ML estimates for materials that may not exist

compound, space group, theory, E_vac − E_VBM [eV]
hexagonal AgZnAlO3 (0001) surface, "P-6m2, hexagonal", ML-r2SCAN, 3.9
monoclinic BaSc3Al3Ag2O11 (210) surface, "Pc, monoclinic", ML-r2SCAN, 5.1